Estimates, from a fitted model

For each compound: ML-estimated thermal conductivity [W m⁻¹ K⁻¹]; ML-estimated melting point T_m [K]; ML-estimated bulk modulus [GPa]
Hf5Al2.1Sn0.9 | 9 1963 115
Lu3Na3CdH6O10 | 1.6 1096 69
Ti4CrS8 | 1.9 1614 77
Zr1.12Ir0.98Al0.135Sb0.765 | 4.3 2044 166
Tl4Ge5S12 (P-1, No. 2) | 1.0 790 20.2
HfIrSb | 7.5 2255 170
VO2H | 8 1503 131
Mg0.005Mn0.97Al0.016Fe0.004CO3 | 4.3 1310 112
Li9Mn4SiF16 | 2.2 1026 66
Rb2MnH12S2Cl14 | 0.74 366 11.7
Cs7Hg2Br11 | 0.35 738 11.3
KCo6Ge3As6 | 6.6 1157 85
NbSiS3 | 3.8 1277 46.5
I2O7 | 5.6 465 28.2
CaAlInSiP4 | 4.6 1472 68
BaSrBiSe3F | 0.67 1356 39.5